Machine-learning estimates for possibly hypothetical materials (not simulated directly)

We ran ML-r²SCAN+rVV10 on non-crystalline Sn0.43Ge0.31Ti0.26O2 (remark: a learned potential made the glass) and found that its energy of formation ΔEf is -2.10 eV per atom. We ran ML-r²SCAN+rVV10 on non-crystalline aluminum calcium silicon oxynitride (Ca/(Al+Ca+Si) = 0.25, Si/(Al+Ca+Si) = 0.14, N/(N+O) = 0.17) (remark: a learned potential made the glass) and found that its energy of formation ΔEf is -2.89 eV per atom. We ran ML-r²SCAN+rVV10 on amorphous Zn58Sb42 oxide (remark: a learned potential made the glass) and found that its energy of formation ΔEf is -1.59 eV per atom. We ran ML-r²SCAN+rVV10 on non-crystalline Ta0.66La0.25Hf0.09O2.21 (remark: a learned potential made the glass) and found that its energy of formation ΔEf is -3.30 eV per atom. We ran ML-r²SCAN+rVV10 on non-crystalline Si0.96P0.04O2.02 (remark: a learned potential made the glass) and found that its energy of formation ΔEf is -2.94 eV per atom. When non-crystalline Zn0.74In0.11Ga0.09Sn0.06O1.16 is calculated with ML-r²SCAN+rVV10 (remark: a learned potential made the glass), the energy of formation ΔEf is -1.64 eV per atom. When non-crystalline As0.51Se0.41Te0.08 is calculated with ML-r²SCAN+rVV10 (remark: a learned potential made the glass), the energy of formation ΔEf is 0.02 eV per atom. We ran ML-r²SCAN+rVV10 on non-crystalline Y0.94Al0.06Ox (remark: a learned potential made the glass) and found that its energy of formation ΔEf is -3.76 eV per atom. When non-crystalline Hf0.84Si0.12W0.04O2.04 is calculated with ML-r²SCAN+rVV10 (remark: a learned potential made the glass), the energy of formation ΔEf is -3.54 eV per atom. When non-crystalline Sn0.71Ta0.2Ga0.09O2.05 is calculated with ML-r²SCAN+rVV10 (remark: a learned potential made the glass), the energy of formation ΔEf is -2.03 eV per atom. When non-crystalline Hf0.67Ge0.25Al0.08O1.96 is calculated with ML-r²SCAN+rVV10 (remark: a learned potential made the glass), the energy of formation ΔEf is -3.18 eV per atom. We ran ML-r²SCAN+rVV10 on non-crystalline Si0.59Ge0.41O2 (remark: a learned potential made the glass) and found that its energy of formation ΔEf is -2.46 eV per atom.